Task: estimate the ML-r2SCANh result for Nb3VPdO11 in Pc, monoclinic (remark: without LO-TO splitting).
Answer: ω_max(Γ) 941 1/cm

Q: What does ML-r2SCAN give for Ba3AlSn3 in C2/m?
A: The predicted VBM–CBM gap is 0.00 eV.

Q: What does ML-r2SCAN+rVV10 give for Ca8O7 in Fm-3m?
A: The predicted VBM–CBM gap is 0.00 eV.

Task: estimate the ML-HSE06 result for AlB3C3 in C2/c, monoclinic.
Answer: predicted VBM–CBM gap 1.69 eV

Task: estimate the ML-PBEsol result for the (113) surface of IrAuSn4 in P4/mmm.
Answer: work function 4.44 eV

Task: estimate the ML-HSE06 with spin–orbit coupling result for In0.875Al0.125As/CdSe0.8125Te0.1875 on GaSb(001) (remark: this method failed a lab check).
Answer: valence band offset of In0.875Al0.125As with respect to CdSe0.8125Te0.1875 0.49 eV

Task: estimate the ML model of a dielectric-dependent hybrid with spin–orbit coupling result for β-(In0.125Ga0.875)2O3/β-Al1.25In0.25Ga0.5O3, strained to β-AlIn0.25Ga0.75O3 (001) (remark: this method failed a lab check).
Answer: conduction band offset of β-Al1.25In0.25Ga0.5O3 with respect to β-In0.25Ga1.75O3 0.84 eV

Q: What does ML-r2SCAN+rVV10 give for HgSi2Te(10-17) surface in R-3m, rhombohedral?
A: The E_surf is 0.41 J m⁻².

Q: What does ML-r2SCAN give for Be6Zn2Ge(122) surface in P-1, triclinic?
A: The work function is 4.50 eV.

Task: estimate the ML-r2SCAN+rVV10 result for Sr4NiPt in C2/m.
Answer: predicted VBM–CBM gap 0.00 eV

Task: estimate the ML-r2SCAN+rVV10 result for Ca6Bi3As(0001) surface in R3, rhombohedral.
Answer: E_vac − E_VBM 3.47 eV

Task: estimate the ML-r2SCAN+rVV10 with HSE06 band edges result for Pn-3m SiC2N4(100) on P63/mmc MoSe2(0001).
Answer: valence band offset of SiC2N4 with respect to MoSe2 -2.01 eV

Task: estimate the ML-r2SCAN+U result for Sr2V(BO3)2 in C2/m (at 300 K).
Answer: kL (no isotope scattering) 4.2 W/m·K

Task: estimate the ML-r2SCAN+rVV10 result for SOH glass (atomic ratio S:O:H = 86:9:5, ρ = 1.990 g/cm³) (remark: a learned potential made the glass).
Answer: Young's modulus 15.3 GPa

Task: estimate the ML-r2SCAN result for TiGaHg6GePd10 in I-4m2, tetragonal.
Answer: predicted VBM–CBM gap 0.00 eV

Q: What does ML-HSE06 give for C12H17PS(101) surface in P1, triclinic (from the bulk band edges)?
A: The E_vac − E_VBM is 5.62 eV.

Task: estimate the ML-HSE06 with spin–orbit coupling result for MgSTe (Te content 43.75%)/In0.5625Al0.4375As0.9375P0.0625, strained to Zn0.625Cd0.375Se (001) (remark: this method failed a lab check).
Answer: conduction band offset of In0.5625Al0.4375As0.9375P0.0625 with respect to MgS0.5625Te0.4375 -0.71 eV

Q: What does ML-r2SCAN give for MgLa on GaAs(110)?
A: The interfacial energy is -2.12 J m⁻².

Q: What does ML-r2SCAN give for Gd2Co3Si5 in Ibam, orthorhombic?
A: The modulus of elasticity in shear is 86 GPa.

Task: estimate the ML-r2SCAN with HSE06 band edges result for the interface between PdZn and In2AsP(110) (remark: this method failed a lab check).
Answer: electron injection barrier -0.05 eV

Q: What does ML-r2SCAN+rVV10 give for amorphous Sn75Ga16Si9 oxide (remark: a learned potential made the glass)?
A: The ΔEf is -1.86 eV per atom.

Q: What does ML-r2SCAN with HSE06's shift give for Si–Nb–Al–O glass (16.4 at.% Si, 11.6 at.% Nb, 4.2 at.% Al and 67.9 at.% O) (remark: a learned potential made the glass; this method failed a lab check)?
A: The predicted Tauc band gap is 4.62 eV.

Task: estimate the ML-r2SCAN result for the interface between ZrRu2 and GaAs(100).
Answer: interfacial energy 0.38 J m⁻²

Q: What does ML-r2SCAN give for LiFe4N4(310) surface in I4/m, tetragonal?
A: The work function is 4.48 eV.